Approximate values from a learned model for real and hypothetical materials (not calculations)

## Ru3V16Al9Ti6Hf2 (C2/m, no. 12)
ML-r2SCAN results
predicted band gap: 0.00 eV

## SnCa4Te5 (I4/mmm, no. 139), neutral vacancy on the calcium sublattice, under calcium-rich conditions
ML-r2SCAN+rVV10 results
defect formation energy: 4.53 eV